A fitted model's guesses.

## film of cubic K2PdCl6 (111) on cubic MnS (100)
ML-r2SCAN+rVV10 results
remark: this method failed a lab check
W_sep: 0.56 J/m^2

## Pnma SrZrO3(010) on Pn-3m Ag2O(110)
ML-r2SCAN+rVV10 results
remark: this method failed a lab check
W_sep: 1.63 J/m^2

## Fd-3m La2Zr2O7(110) on P63/mmc MoS2(0001)
ML-r2SCAN+rVV10 results
remark: this method failed a lab check
W_sep: 0.31 J/m^2

## Fm-3m CaF2(111) on P63mc CdS(10-10)
ML-r2SCAN+rVV10 results
remark: this method failed a lab check
W_sep: 0.40 J/m^2

## film of cubic LiZn (100) on cubic InP (110)
ML-r2SCAN+rVV10 results
remark: this method failed a lab check
W_sep: 1.38 J/m^2

## film of hexagonal NaO (0001) on orthorhombic Cu2CdGeS4 (010)
ML-r2SCAN+rVV10 results
remark: this method failed a lab check
W_sep: 0.59 J/m^2

## film of L21 Co2FeAl (100) on β-Lu2Si2O7 (010)
ML-r2SCAN+rVV10 results
remark: this method failed a lab check
W_sep: 1.55 J/m^2

## film of hexagonal NbN (10-12) on tetragonal Ba3In2O6 (001)
ML-r2SCAN+rVV10 results
remark: this method failed a lab check
W_sep: 2.53 J/m^2

## film of cubic CoGa (111) on cubic Li3Sb (110)
ML-r2SCAN+rVV10 results
remark: this method failed a lab check
W_sep: 2.11 J/m^2

## P63/mmc Mg(0001) on P42/mcm AgTaF6(001)
ML-r2SCAN+rVV10 results
remark: this method failed a lab check
W_sep: 0.97 J/m^2

## film of tetragonal Ga2AsP (100) [zincblende (110)] on tetragonal PbTiO3 (210)
ML-r2SCAN+rVV10 results
remark: this method failed a lab check
W_sep: 1.09 J/m^2

## film of hexagonal BaAg5 (11-21) on chalcopyrite MgGeAs2 (100)
ML-r2SCAN+rVV10 results
remark: this method failed a lab check
W_sep: 1.34 J/m^2

## film of fluorite-type NiSi2 (110) on trigonal La2O2S (0001)
ML-r2SCAN+rVV10 results
remark: this method failed a lab check
W_sep: 1.03 J/m^2

## film of monoclinic As2Te3 (001) on rhombohedral InSe (0001)
ML-r2SCAN+rVV10 results
remark: this method failed a lab check
W_sep: 0.22 J/m^2

## film of rhombohedral RbPrSe2 (10-11) on monoclinic Zn3Mo2O9 (001)
ML-r2SCAN+rVV10 results
remark: this method failed a lab check
W_sep: 0.71 J/m^2

## film of monoclinic K2PaF7 (001) on orthorhombic SrCO3 (101)
ML-r2SCAN+rVV10 results
remark: this method failed a lab check
W_sep: 0.69 J/m^2

## film of thortveitite-type In2Si2O7 (010) on orthorhombic ZnSb (001)
ML-r2SCAN+rVV10 results
remark: this method failed a lab check
W_sep: 1.22 J/m^2

## film of tetragonal LaOBr (001) on cubic KZnF3 (100)
ML-r2SCAN+rVV10 results
remark: this method failed a lab check
W_sep: 0.37 J/m^2

## film of L12 VIr3 (111) on cubic Laves phase PrPt2 (111)
ML-r2SCAN+rVV10 results
remark: this method failed a lab check
W_sep: 4.03 J/m^2

## film of tetragonal Sr2ZnN2 (001) on tetragonal SrS2 (100)
ML-r2SCAN+rVV10 results
remark: this method failed a lab check
W_sep: 0.91 J/m^2

## film of hexagonal Cr2AlC (0001) on cubic CoSi2 (110)
ML-r2SCAN+rVV10 results
remark: this method failed a lab check
W_sep: 4.98 J/m^2

## film of rhombohedral CdCN2 (01-12) on trigonal TiS2 (0001)
ML-r2SCAN+rVV10 results
remark: this method failed a lab check
W_sep: 0.39 J/m^2

## I4/mmm MoSi2(110) on Cmcm HfGe2(010)
ML-r2SCAN+rVV10 results
remark: this method failed a lab check
W_sep: 3.16 J/m^2

## film of tetragonal Nb5Se4 (100) on tetragonal SrNb4O6 (001)
ML-r2SCAN+rVV10 results
remark: this method failed a lab check
W_sep: 0.70 J/m^2

## film of cubic VH2 (111) on tetragonal WO3 (001)
ML-r2SCAN+rVV10 results
remark: this method failed a lab check
W_sep: 0.90 J/m^2

## film of tetragonal Nb3B2 (100) on orthorhombic ZrSi (010)
ML-r2SCAN+rVV10 results
remark: this method failed a lab check
W_sep: 3.76 J/m^2

## P42/mnm CoF2(101) on Pnma CuSbS2(001)
ML-r2SCAN+rVV10 results
remark: this method failed a lab check
W_sep: 0.54 J/m^2

## film of trigonal SnS2 (0001) on rhombohedral ZnPdF6 (0001)
ML-r2SCAN+rVV10 results
remark: this method failed a lab check
W_sep: 0.23 J/m^2

## film of cubic CdS (111)B on orthorhombic BaZnOS (001)
ML-r2SCAN+rVV10 results
remark: this method failed a lab check
W_sep: 0.88 J/m^2

## film of tetragonal MnIr (112) on hexagonal Ta4AlC3 (0001)
ML-r2SCAN+rVV10 results
remark: this method failed a lab check
W_sep: 4.77 J/m^2

## film of orthorhombic Co2Si (001) on orthorhombic Cs2S3 (010)
ML-r2SCAN+rVV10 results
remark: this method failed a lab check
W_sep: 1.30 J/m^2

## film of trigonal Te (10-10) on tetragonal AlInAs2 (001) [zincblende (100)]
ML-r2SCAN+rVV10 results
remark: this method failed a lab check
W_sep: 0.61 J/m^2